Values estimated by a neural network

## amorphous Si62Sr27W7Na4 oxide
ML-r²SCAN+rVV10 results
remark: a learned potential made the glass
Young's modulus: 58 GPa

## ScPd₅Ge (#123)
ML-r2SCAN results
bulk modulus: 158 GPa

## perovskite YScO₃ (100)/cubic Bi₂Sn₂O₇ (110) heterostructure
ML-r²SCAN+rVV10 with HSE06 band edges results
valence offset (film less substrate): -0.40 eV

## Y₄SiPSe₂ (#10)
ML-r2SCAN results
estimated band gap: 0.00 eV

## LaBiZnFeO₆ (#7)
ML-PBEsol+U results
static dielectric constant: 34.9

## NbV₅C₃ (#12), (101̄) surface
ML-r2SCAN results
surface energy: 2.94 J/m2

## monolayer SnO supported on Os (101̄0)
ML-r²SCAN+rVV10 with HSE06 band edges results
remark: this method failed a lab check
electron barrier: 1.95 eV

## TlCuGa₁₄S₁₆ (#121), (110) surface
ML-r2SCAN results
ionization energy: 5.54 eV

## amorphous P77Ti12La11 oxide
ML-r²SCAN with HSE06's shift results
remark: a learned potential made the glass; this method failed a lab check
estimated Tauc gap: 4.41 eV

## Mg-doped Mo at 800 K
ML-r2SCAN results
free energy of segregation to grain boundaries: -0.49 eV

## Ag₃ScO₃ (#2)
ML-HSE06 results
estimated band gap: 1.50 eV

## Zr₃ZnPd₂AuO₈ (#8)
ML-r²SCAN, from the Fermi surface results
mean plasma frequency: 2.17 eV

## RaTi2Bi2 (I4/mmm)
ML-r2SCAN results
formation energy: -0.49 eV/atom

## GaTl₂Sn₃ (#8)
ML-r2SCAN results
shear modulus: 10.5 GPa

## trigonal CaMg₂As₂ (101̄1)/α-Ge₃N₄ (101̄0) heterostructure
ML-r²SCAN+rVV10 with HSE06 band edges results
valence offset (film less substrate): 1.59 eV

## rutile IrO₂ (110)/cubic BaS (100), fit 2
ML-r²SCAN+rVV10 with HSE06 band edges results
remark: this method failed a lab check
electron barrier: 1.65 eV

## Cs₇Ba₇Ru₃O₁₁ (#139)
ML-r2SCAN results
estimated band gap: 0.00 eV

## Ca3Pd2Bi3 (Cmcm), (302) surface
ML-r2SCAN results
work function: 3.52 eV

## Hf₂Pd/InP (001)
ML-r²SCAN with HSE06 band edges results
remark: this method failed a lab check
electron barrier: 0.28 eV

## TbIr₃B₂ (#191)
ML-r2SCAN results
shear modulus: 135 GPa

## crystalline V₃Mo/amorphous HfO₂ stack, with 4.5 O/nm² at the interface
ML-r2SCAN results
remark: a learned potential made the glass; this method failed a lab check
effective work function: 3.94 eV

## Li₃LuSb₂ (#10)
ML-r2SCAN results
plasma frequency: 0.77 eV

## germanium oxide (#20), interstitial Ge (Geᵢ)
ML-HSE06 results
remark: further charges may be stable
transition level above valence band (0/-1): 4.97 eV

## β-Al₀.₇₅In₀.₂₅GaO₃/β-(Al₀.₆₂₅Ga₀.₃₇₅)₂O₃ heterostructure on β-In₀.₂₅Ga₁.₇₅O₃(001)
an ML model of a dielectric-dependent hybrid + SOC results
remark: this method failed a lab check
electron barrier from the first layer into the second: 0.58 eV

## Rb₂HfBi₆F₂₇ (#67)
ML-r2SCAN results
electronic permittivity: 3.60

## monolayer Bi₂Se₃ supported on PdBi₂
ML-r²SCAN+rVV10 with HSE06 band edges results
remark: this method failed a lab check
electron barrier: -0.83 eV

## monolayer WSe2 on Zn(10-10)
ML-r²SCAN+rVV10 results
unrelaxed work of separation: 0.40 J/m²

## MgSc₂(AsO₄)₃ (#15)
ML-HSE06 results
estimated band gap: 0.64 eV

## C₂₄H₁₆Cd₂N₁₈ (#2)
ML-r²SCAN+rVV10 results
mean electron effective mass: 9.6 m_e

## Bi2Si3O9 (P21/m)
ML-r²SCANh results
remark: without LO-TO splitting
highest zone-center phonon frequency: 1113 cm-1

## glassy Se₆₀Te₂₆As₁₄
ML-HSE06 results
remark: a learned potential made the glass
estimated gap without tail states: 1.70 eV

## Ac6Mg2ZnO12 (Ibca)
ML-r²SCANh results
static dielectric constant: 32.6